Estimates, from a fitted model

# ML-estimated band gap energy [electronvolts]; ML-estimated enthalpy of formation [eV/atom]
MnSr0.75Al1.25O4 | 2.27 -2.9
CsIn0.94Ga0.06Te2 | 1.95 -0.8
Mo0.82Ta0.18WS4 | 1.84 -0.9
BaAl4As4S | 1.79 -0.9
Br2 Cu1 Ni2 O2 | 1.74 -0.9
Al0.13Ga1.87O3 | 5.07 -2.3
Cu2 Ge1 O4 Sr1 | 2.26 -1.8
K1 Mg1 S3 Yb1 | 2.69 -1.9
AgZn1.8Cd0.2AlSe4 | 2.33 -0.77
Sb0.5Bi0.5In3S6 | 1.70 -0.58
Au2Se2.3S0.7 | 1.06 0.00
Ga0.8Sb1.2Se0.15 | 0.63 -0.24
Ba0.97Pb0.03O (#166) | 3.85 -2.8
Sn0.85Ti0.15O2 | 3.84 -2.1
CsTi0.92W1.08O6 | 3.19 -2.6
Sb2Te2.64S0.36 | 0.38 -0.14
Co2.8Ni0.2S4 | 0.27 -0.54
C4 Co1 K1 S4 | 2.98 -0.08
Ba5Zn0.1Cd0.9Ga6Se15 | 2.55 -1.4
Bi0.9Dy0.1VO4 | 2.66 -2.1
RbNbGe2O7 | 4.09 -2.3
Li0.9Na0.1VGe2O6 | 2.59 -2.2
Sc0.86Sb1.14Se3 | 0.93 -0.9
Dy0.05Bi0.95F3 (R-3) | 4.47 -2.4
Bi1 Gd1 Se3 | 0.57 -1.2
Zn0.4Mg0.6Ga2O4 | 4.84 -2.4
F2 Lu1 Na1 S6 | 2.44 -1.4
Li1 Te4 Tl2 V1 | 0.63 -0.44
Li2Ga2ZrS6 | 2.65 -1.3
BaAg2Ge0.3Sn0.7Se4 | 1.44 -0.8
Ca1 O7 P2 Rb2 | 7.25 -2.8
Ga4AsSe3 | 1.76 -0.74